Properties predicted by machine learning for real and hypothetical materials

When AlNi₅Ge [P4/mmm] is calculated with ML-DFT-r2SCAN, the longitudinal speed of sound is 6.04 km/s.
When CoTi₃S₆ [P3̄1c] is calculated with ML-DFT-r2SCAN, the longitudinal speed of sound is 6.07 km/s.